ML-r2SCAN meta-GGA gives Ni$_8$Ge (space group I4/mmm, #139) a plasma frequency ω$_p$ of 5.26 eV.
ML-r2SCAN meta-GGA gives SrCu$_2$O$_3$ (space group Cmmm, #65) a bulk modulus of 109 GPa.
ML-r2SCAN meta-GGA gives BaAu$_3$ (space group Pmm2, #25) a G of 16.5 GPa.
ML-HSE06 hybrid DFT predicts that non-crystalline Ge$_{0.21}$As$_{0.15}$Se$_{0.56}$S$_{0.08}$ (remark: a learned potential made the glass) has an estimated band gap excluding tail states of 2.37 eV.
ML-r²SCAN+D3 gives non-crystalline Si$_{0.15}$Te$_{0.85}$ (remark: a learned potential made the glass) a per-atom formation energy of 0.08 eV per atom.
ML-PBEsol+U gives NaAl$_{11}$O$_{17}$ (space group I4/mmm, #139) a clamped-ion dielectric permittivity ε(∞) of 3.04.
ML-r²SCAN+rVV10 gives a single Se ↔ Hg site swap in HgZnSeS (space group R3m, #160) (charge: 0) an energy cost of swapping two nearby atoms of 2.85 eV.
ML-r²SCAN with HSE06's shift gives non-crystalline Ge$_{0.46}$Sb$_{0.28}$Se$_{0.14}$S$_{0.12}$ (remark: a learned potential made the glass; this method failed a lab check) an estimated Tauc band gap of 0.35 eV.
ML-r2SCAN meta-GGA gives SrBeSi$_2$N$_4$ (space group P-62c, #190) a hole eff. mass of 1.37 m0.
ML-r2SCAN meta-GGA gives TcZr on an a-HfO$_2$ substrate, with 2 interfacial O atoms per nm² (remark: a learned potential made the glass; this method failed a lab check) an effective work function (EWF) of 3.74 eV.
ML-r²SCAN+rVV10 with HSE06 band edges predicts that 1L-HfS$_2$ on a Rh(111) electrode (remark: this method failed a lab check) has a barrier height Φ$_{Bn}$ of 0.55 eV.
ML-r2SCAN meta-GGA gives LaInGa$_2$ (space group P4/mmm, #123) a G of 36.4 GPa.
ML-HSE06 + SOC gives Al0.125Ga0.875As0.4375Sb0.5625/InAs0.5P0.5 on GaAs0.75Sb0.25(001) (remark: this method failed a lab check) a valence band step from the second layer to the first layer of 0.55 eV.
ML-r²SCAN+rVV10 with HSE06 band edges predicts that Bi$_{\mathrm{S}}$ in Ge$_4$SeS$_3$ (space group P-1, #2) (optimal growth conditions for forming the defect) (remark: further charges may be stable) has a defect formation energy with E$_F$ halfway between the VBM and CBM of 1.37 eV.
ML-r2SCAN meta-GGA predicts that a single In ↔ C site swap in CIn$_3$ (space group Pm-3m, #221) (charge: 0) has an energy cost of swapping two nearby atoms of 2.62 eV.
ML-r²SCAN0 gives Na$_3$Y$_3$Lu$_3$SbAs$_2$O$_{18}$ (space group C2, #5) (remark: without LO-TO splitting) a highest-frequency Γ mode without LO–TO splitting of 795 1/cm.
ML-r2SCAN meta-GGA gives the (100) surface plane of Sc$_6$BiAs (space group Fmmm, #69) a surface energy per unit area of 1.03 J m-2.
ML-r²SCAN+rVV10 predicts that Si$_2$Ge$_2$S$_9$ (space group P2$_1$/m, #11) has a CBM effective mass of 1.14 m0.
ML-HSE06 hybrid DFT predicts that the (112) surface plane of Tm$_2$NiO$_4$ (space group Cmce, #64) (from the bulk band edges) (remark: 4f levels left out) has an E$_{vac}$ − E$_{VBM}$ of 6.03 eV.
ML-r²SCAN+rVV10 gives WC(10-10) covered by OsP$_2$(101) (remark: this method failed a lab check) an interface separation energy of 3.90 J m-2.
ML-r2SCAN meta-GGA predicts that amorphous SiO$_2$/HfO$_2$ with a mixed-oxide dipole layer (75% Tc, 25% Rb) (remark: a learned potential made the glass; this method failed a lab check; the HfO2 is largely crystalline) has a change in threshold voltage of -0.853 V.
ML-r2SCAN meta-GGA predicts that SrCrN3 (space group Pmc21) has a heat of formation of -0.65 eV per atom.
ML-r2SCAN meta-GGA gives amorphous As33Co31Sn26Al10 oxide (remark: a learned potential made the glass) a dielectric constant κ (static) of 11.0.
ML-r²SCAN+rVV10 with HSE06 band edges predicts that Sm$_2$O$_2$S(0001)/RbErS$_2$(10-14) (remark: 4f levels left out) has a valence band step from the substrate to the film of -0.52 eV.
ML-r²SCAN+rVV10 gives 1L-GaS on a VTe$_2$ electrode an unrelaxed interfacial cleavage energy of 0.25 J m-2.
ML-r²SCAN+U predicts that K$_2$Ni(H$_2$V$_2$O$_7$)$_2$·2H$_2$O (space group P-1, #2) (remark: without LO-TO splitting) has a highest-frequency Γ mode without LO–TO splitting of 3559 1/cm.
ML-r²SCAN+rVV10 gives non-crystalline Nb–Ge–Te (10 at.% Nb, 10 at.% Ge and 80 at.% Te) (remark: a learned potential made the glass) a modulus of elasticity of 21.2 GPa.
ML-r²SCAN+rVV10 with HSE06 band edges gives MgCu$_2$(100)/orthorhombic SrZrO$_3$(001) (remark: this method failed a lab check) a barrier height Φ$_{Bn}$ of 1.03 eV.
ML-r2SCAN meta-GGA predicts that CdCN$_2$ (space group I-42d, #122) has an ε(0) of 7.7.
ML-r²SCAN with HSE06's shift predicts that non-crystalline Ge$_{0.19}$Si$_{0.15}$Te$_{0.54}$Se$_{0.12}$ (remark: a learned potential made the glass; this method failed a lab check) has an estimated Tauc band gap of 0.80 eV.
ML-HSE06 + SOC predicts that the Hg$_{0.3125}$Zn$_{0.6875}$Te/AlAs$_{0.4375}$Sb$_{0.5625}$ heterojunction, pseudomorphic on InP(001) (remark: this method failed a lab check) has a valence band step from the second layer to the first layer of 0.32 eV.
ML-r2SCAN meta-GGA predicts that an isolated Zr solute atom in ω-Hf has a dissolution energy from the elemental solute of 0.09 eV.